{"formula": "Ti3PdRh2Zn2In", "sg": "Pmmn", "xc": "ML-r2SCAN meta-GGA", "ρλ product along the least favorable axis [×10⁻¹⁶ Ω m²]": 30.7}